A fitted model's guesses for materials that may not exist (not calculations).

[ML-r2SCAN meta-GGA] amorphous zirconia–largely disordered Al3Ru interface (remark: a learned potential made the glass; this method failed a lab check): effective work function = 3.61 eV
[ML-r2SCAN+U] TiCrLaCaO6 (P2_1): energy of formation = -3.34 eV per atom
[ML-r2SCAN meta-GGA] ZrNb2O6(100) surface (P4_2/mnm): surface energy = 1.06 J/m²
[ML-r2SCAN with HSE06 band edges] CaTe3O8 (C2/c), Cl on O's site, in the growth that favours it most (remark: further charges may be stable): formation energy with Fermi level in mid gap = 1.87 eV
[ML-r2SCAN with HSE06's shift] amorphous NbTaON (15.7 at.% Nb, 15.7 at.% Ta, 48.7 at.% O and 19.9 at.% N) (remark: a learned potential made the glass; this method failed a lab check): predicted Tauc gap = 3.31 eV
[ML-r2SCAN+rVV10 with HSE06 band edges] magnesium (0001)/Sn-terminated calcium stannate (010) (orthorhombic perovskite structure) interface: electron barrier = 0.34 eV
[ML-r2SCAN meta-GGA] InTi3S (Pm-3m): bulk modulus = 120 GPa
[ML-r2SCAN meta-GGA] Nb2SrCd3O9(0001) surface (P-3m1), from the bulk band edges: ionization potential = 5.20 eV
[ML-r2SCAN meta-GGA] Zr6FeAl2–silicon (111) interface: interface energy = -0.33 J/m²
[ML-r2SCAN+U] V2ZnK2O7 (P-42_1m), neutral Va(O) defect, oxygen-rich environment: defect formation energy = 4.35 eV
[ML-r2SCAN+rVV10 with HSE06 band edges] orthorhombic MgTe2O5 (010) with a hexagonal boron nitride (0001) overlayer: valence offset (film less substrate) = -0.31 eV
[an ML model of a dielectric-dependent hybrid + SOC] lead hafnate/SrZrxSn1−xO3 (x = 0.75) heterojunction, strained to BaSnO3 (001) (remark: this method failed a lab check): hole barrier from the first layer into the second = 1.25 eV